Properties predicted by machine learning for materials that may not exist (not simulated directly)

Q: What does ML-r²SCAN+rVV10 give for α-silicon nitride-type Si3N4(10−10) covered by Cd(0001) (remark: this method failed a lab check)?
A: The work of separation is 1.30 J/m².

Task: estimate the ML-r²SCAN+rVV10 result for MoC(10−10) covered by Rh(111) (remark: this method failed a lab check).
Answer: work of separation 5.22 J/m²

Q: What does ML-r²SCAN+rVV10 give for Y(0001) on WB(112) (α-MoB structure) (remark: this method failed a lab check)?
A: The work of separation is 3.62 J/m².

Q: What does ML-r²SCAN+rVV10 give for IrSi(011) covered by Pt(001) (remark: this method failed a lab check)?
A: The work of separation is 4.13 J/m².

Task: estimate the ML-r²SCAN+rVV10 result for Pd(001) on TaN-ended TaN(11−21) (ε-TaN structure) (remark: this method failed a lab check).
Answer: work of separation 3.64 J/m²

Q: What does ML-r²SCAN+rVV10 give for CaTiO3(100) covered by CuPd(110) (remark: this method failed a lab check)?
A: The work of separation is 1.08 J/m².

Q: What does ML-r²SCAN+rVV10 give for BaO(110) covered by Al(001) (remark: this method failed a lab check)?
A: The work of separation is 1.51 J/m².

Q: What does ML-r²SCAN+rVV10 give for brookite-type TiO2(001) covered by AgMg(110) (remark: this method failed a lab check)?
A: The work of separation is 1.39 J/m².

Task: estimate the ML-r²SCAN+rVV10 result for rutile-type SiO2(100) covered by Cu(111) (remark: this method failed a lab check).
Answer: work of separation 0.37 J/m²

Q: What does ML-r²SCAN+rVV10 give for SrO-terminated SrTiO3(001) covered by Ag(111) (remark: this method failed a lab check)?
A: The work of separation is 0.67 J/m².

Task: estimate the ML-r²SCAN+rVV10 result for Ru(0001) on W2B(101) (CuAl2 structure) (remark: this method failed a lab check).
Answer: work of separation 5.51 J/m²

Q: What does ML-r²SCAN+rVV10 give for GaPO4(01−12) covered by K(110) (remark: this method failed a lab check)?
A: The work of separation is 1.24 J/m².

Task: estimate the ML-r²SCAN+rVV10 result for Hf(0001) on LiCl(110) (rock salt structure) (remark: this method failed a lab check).
Answer: work of separation 0.78 J/m²

Task: estimate the ML-r²SCAN+rVV10 result for C-terminated MoC(0001) covered by Nb(110) (remark: this method failed a lab check).
Answer: work of separation 6.59 J/m²

Q: What does ML-r²SCAN+rVV10 give for CeO2(110) covered by Re(0001) (remark: this method failed a lab check)?
A: The work of separation is 1.93 J/m².

Task: estimate the ML-r²SCAN+rVV10 result for Cu(001) on LiTaO3(11−20) (lithium niobate structure) (remark: this method failed a lab check).
Answer: work of separation 1.14 J/m²

Task: estimate the ML-r²SCAN+rVV10 result for N-terminated MoN(11−20) covered by Bi(0001) (remark: this method failed a lab check).
Answer: work of separation 0.42 J/m²

Task: estimate the ML-r²SCAN+rVV10 result for N-terminated Ti3AlN(111) covered by Tl(0001) (remark: this method failed a lab check).
Answer: work of separation 1.27 J/m²

Task: estimate the ML-r²SCAN+rVV10 result for Na(110) on Ta-ended Ta2N(10−11) (ε-Fe2N structure) (remark: this method failed a lab check).
Answer: work of separation 1.56 J/m²

Task: estimate the ML-r²SCAN+rVV10 result for Mo2C(101) covered by Zn(0001) (remark: this method failed a lab check).
Answer: work of separation 2.67 J/m²

Q: What does ML-r²SCAN+rVV10 give for KBr(110) covered by TiAl(101) (remark: this method failed a lab check)?
A: The work of separation is 0.48 J/m².

Task: estimate the ML-r²SCAN+rVV10 result for Co-terminated CoSi(111) covered by Ni(111) (remark: this method failed a lab check).
Answer: work of separation 3.94 J/m²

Task: estimate the ML-r²SCAN+rVV10 result for OsB2(110) covered by Mg(0001) (remark: this method failed a lab check).
Answer: work of separation 2.65 J/m²

Q: What does ML-r²SCAN+rVV10 give for Si2N2O(110) covered by Cu3Au(111) (remark: this method failed a lab check)?
A: The work of separation is 1.55 J/m².